All results below come from a machine-learned surrogate that estimates what the named method would give; none is a calculation or measurement. Some random noise has been added.

Checked the ML-predicted HSE06 binding energy (positive if they attract) (between neutral defects) for a defect pair of Li on a lattice site and W on a lattice site in diamond-cubic Ge and got about 1.6 eV.
Within the ML-predicted r2SCAN approximation, the bulk-to-interface transfer energy (dopant energy at the best interface site minus that in the semiconductor) for an interstitial Mo atom in the interfacial region of Cu (fcc)/Si (111) (remark: an idealized interface) takes the value -1.1 eV.
The binding energy (positive if they attract) (between neutral defects) that ML-predicted HSE06 assigns to the complex formed by Ti in an interstitial position and a vacancy on the Ca sublattice in calcium fluoride (Fm-3m, #225) is about 11.6 eV.
ML-predicted HSE06 | a substitutional Bi impurity adjacent to a substitutional W impurity in diamond-cubic germanium | binding energy E$_b$ (neutral defects, isolated defects minus complex) | 0.7 eV
According to ML-predicted HSE06, the sequential binding energy (energy with which the preformed neutral cluster holds one further neutral interstitial) for a single Pd interstitial added to the N4V cluster in α-Ge equals about 0.9 eV.
